Machine-learning estimates, not calculations

fluorite CaF2, Sc substituting for Ca beside a S_F substitution by ML-HSE06 → binding energy (Fermi level at mid-gap) 1.46 eV
SiGe, ordered as zinc blende (the real alloy is random), Sc on the Si sublattice directly beside the S_Si substitutional defect by estimated HSE06 → pair binding energy at total charge 0 0.46 eV
α-Al2O3, Si on O's site next to Ti on Al's site by ML-estimated HSE06 → complex binding energy for total charge -3 -0.23 eV
HfO2 [Pca21], interstitial O atom immediately neighbouring Y substituting for Hf by ML-predicted HSE06 → charge-neutral pair binding energy 0.74 eV
bixbyite In2O3, Ga on In's site next to interstitial Mn by ML-predicted HSE06 → binding energy of the complex formed via Ga_In(0) + Mn_i(+3) → Ga_In–Mn_i(+3) 0.61 eV
cassiterite (SnO2), single Nb atom replacing Sn and the Mg-on-Sn substitution on neighbouring sites by ML-HSE06 → binding energy (Fermi level at the conduction band's bottom) 1.39 eV
alpha-quartz SiO2 [P3221], C at an interstitial site immediately neighbouring an interstitial Li atom by surrogate HSE06 → association energy for C_i(+2) + Li_i(+1) → C_i–Li_i(+3) -1.73 eV
monoclinic ZrO2, Be_i-H_i complex by ML-predicted HSE06 → binding energy of the pair in charge state +1 1.29 eV
alpha-quartz GeO2, Si on Ge's site next to interstitial Li by ML-HSE06 → charge-conserving binding energy for Si_Ge(0) + Li_i(+1) → Si_Ge–Li_i(+1) -0.06 eV
wurtzite GaN, Ag_Ga-Li_i complex by ML-predicted HSE06 → binding energy (positive if they attract) (Ag_Ga(-1) + Li_i(+1) → Ag_Ga–Li_i(0)) 0.88 eV
4H-SiC, Sn on Si's site next to interstitial N by ML-estimated HSE06 → complex binding energy for total charge -1 -0.04 eV
Hf0.5Zr0.5O2 in hafnia's polar orthorhombic form, with Hf and Zr in alternate (001) planes, complex of a Ge_Hf substitution and substitutional Sc on the Hf sublattice by surrogate HSE06 → binding energy (positive if they attract) (Ge_Hf(-2) + Sc_Hf(-1) → Ge_Hf–Sc_Hf(-3)) -0.14 eV
hexagonal La2O3, Fe on La's site next to a vacancy of O by surrogate HSE06 → binding energy (positive if they attract) (between neutral defects) 1.97 eV
cubic BN, interstitial lithium beside magnesium on the boron site by surrogate HSE06 → energy gain upon Mg_B(0) + Li_i(+1) → Mg_B–Li_i(+1) 1.04 eV
Si-I, complex of substitutional H on the Si site and an interstitial Ni atom at nearest-neighbour separation by surrogate HSE06 → binding energy of the complex formed via H_Si(-1) + Ni_i(0) → H_Si–Ni_i(-1) 0.88 eV
rhombohedral LaAlO3, germanium on the lanthanum site paired with a chlorine atom at an interstitial site by ML-predicted HSE06 → neutral-state association energy 2.08 eV